These calculated values have been blurred a little, so none is exact

When Au on Si's site next to interstitial F in diamond cubic Si (Fd-3m) is calculated with approximate hybrid DFT (HSE06), the (0/+1) defect level above the top of the valence band is 0.41 eV.
When the Al_Zn-Cl_O associate in wurtzite zinc oxide (P6_3mc) is calculated with approximate hybrid DFT (HSE06), the binding energy (energy cost of separating the pair) for neutral pair from neutral constituents is -0.37 eV.
We ran approximate hybrid DFT (HSE06) on the B_Mg-V_Mg associate in rock-salt magnesium oxide and found that its (-1/0) defect level above the top of the valence band is 0.5 eV.
We ran approximate hybrid DFT (HSE06) on the C_O-Ga_Al associate in alpha-alumina (R-3c) (remark: C_O–Ga_Al(+6) may not be converged; C_O(+6) may not be converged) and found that its binding energy (energy cost of separating the pair) for C_O•••••• + Ga_Al× → (C_O-Ga_Al)•••••• is 0.13 eV.
We ran approximate hybrid DFT (HSE06) on a vacancy of O next to a vacancy of O in cubic Sc2O3 (Ia-3) and found that its binding energy (energy cost of separating the pair) for neutral pair from neutral constituents is -0.26 eV.
We ran approximate hybrid DFT (HSE06) on antisite carbon on the silicon sublattice paired with vanadium incorporated on the silicon sublattice in 4H-silicon carbide and found that its binding energy (energy cost of separating the pair) for neutral pair from neutral constituents is 0.31 eV.
We ran approximate hybrid DFT (HSE06) on the As_N-B_Ga associate in hexagonal gallium nitride and found that its (0/+1) defect level above the top of the valence band is 0.61 eV.
When Cd on Ga's site next to Mg on Ga's site in zinc-blende GaP (F-43m) is calculated with approximate hybrid DFT (HSE06), the binding energy (energy cost of separating the pair) for Cd_Ga′ + Mg_Ga′ + 2 h⁺ → (Cd_Ga-Mg_Ga)× is 0.28 eV.
When vacancy-mediated indium diffusion on the hafnium sublattice in hafnium oxide (P2_1/c) (monoclinic, q=-5) is calculated with approximate DFT (r2SCAN) (remark: The guest and the vacancy have formal charges of one sign, so they may repel, and be kept together only by the definition), the ΔEm ([0 0 1] direction) is 3.21 eV.
We ran approximate hybrid DFT (HSE06) on the F_O-N_O associate in rutile germanium dioxide (P4_2/mnm) (remark: F_O–N_O(+6) may not be converged; F_O–N_O(+4) may not be converged; the host may rearrange around F_O–N_O(+6)) and found that its (+4/+6) defect level above the top of the valence band is 0.65 eV.
When the Hf_Al-O_N associate in w-aluminum nitride is calculated with approximate hybrid DFT (HSE06), the (+1/+2) defect level below the bottom of the conduction band is 1.82 eV.
We ran approximate hybrid DFT (HSE06) on Al on In's site next to Zr on In's site in bixbyite In2O3 (Ia-3) and found that its binding energy (energy cost of separating the pair) for neutral pair from neutral constituents is -0.16 eV.
When the La_Zr-Y_Zr associate in ordered Hf0.5Zr0.5O2 (Pc) (ordered mixed crystal) is calculated with approximate hybrid DFT (HSE06), the binding energy (energy cost of separating the pair) for Fermi energy at mid-gap is 0.15 eV.
We ran approximate DFT (r2SCAN) on calcium diffusing interstitially in tungsten disulfide (P6_3/mmc) (bulk 2H, q=+2) (remark: r2SCAN's barrier changed by -0.29 eV from the smaller supercell to the larger, so it may not be converged in the cell's size) and found that its migration barrier in the (0 0 1) plane is 1.57 eV.
When vacancy-mediated indium diffusion on the tin sublattice in tin dioxide (P4_2/mnm) (rutile, q=-5) is calculated with approximate DFT (r2SCAN) (remark: r2SCAN's barrier changed by -0.46 eV from the smaller supercell to the larger, so it may not be converged in the cell's size; The guest and the vacancy have formal charges of one sign, so they may repel, and be kept together only by the definition), the 3D migration barrier is 1.89 eV.
When C on O's site next to interstitial Ga in beta-Ga2O3 (C2/m) is calculated with approximate hybrid DFT (HSE06), the binding energy (energy cost of separating the pair) for C_O× + Ga_i••• → (C_O-Ga_i)••• is 0.5 eV.
When hafnium diffusing interstitially in ordered Si0.5Ge0.5 (F-43m) (ordered zinc-blende, q=+1, unpaired electrons: 3) is calculated with approximate hybrid DFT (HSE06) (remark: If the spin changes on the way, to 1 unpaired electrons, the barrier in r2SCAN could be as low as 1.88 eV; If the spin changes on the way, to 1 unpaired electrons, the barrier in HSE06 could be as low as 1.95 eV), the 3D migration barrier is 2.28 eV.
We ran approximate hybrid DFT (HSE06) on interstitial O next to interstitial O in InGaZnO4 (P2/m) (an ordered alloy) (remark: O_i–O_i(-4) may not be converged; at or just beyond a band edge in HSE06) and found that its (-4/-2) defect level above the top of the valence band is 2.87 eV.
When cobalt diffusing interstitially in zirconia (P2_1/c) (monoclinic, q=+2, unpaired electrons: 1) is calculated with approximate DFT (r2SCAN) (remark: If the spin changes on the way, to 3 unpaired electrons, the barrier in r2SCAN could be as low as 2.90 eV; If the spin changes on the way, to 3 unpaired electrons, the barrier in HSE06 could be as low as 2.59 eV), the ΔEm ([1 0 1] direction) is 4 eV.
We ran approximate hybrid DFT (HSE06) on the N_O-V_O associate in α-quartz silica and found that its binding energy (energy cost of separating the pair) for N_O′ + V_O× → (N_O-V_O)′ is -0.08 eV.
When the Si_Ga-V_Ga associate in CuAu-type In0.5Ga0.5As (ordered mixed crystal) is calculated with approximate hybrid DFT (HSE06) (remark: Si_Ga–v_Ga can rearrange into a lower defect; v_Ga can rearrange into a lower defect), the binding energy (energy cost of separating the pair) for Fermi energy at the valence band edge is 0.24 eV.
When copper diffusing interstitially in yttrium fluoride (Pnma) (orthorhombic, q=+2, unpaired electrons: 1) is calculated with approximate DFT (r2SCAN), the ΔEm ([0 1 0] direction) is 1.58 eV.
When O on As's site next to a vacancy of Ga in zinc-blende GaAs (F-43m) is calculated with approximate hybrid DFT (HSE06), the (-1/0) defect level above the top of the valence band is 0.02 eV.
We ran approximate hybrid DFT (HSE06) on the C_S-Ti_Mo associate in 2H-molybdenum disulfide and found that its binding energy (energy cost of separating the pair) for C_S× + Ti_Mo′′ → (C_S-Ti_Mo)′′ is -0.11 eV.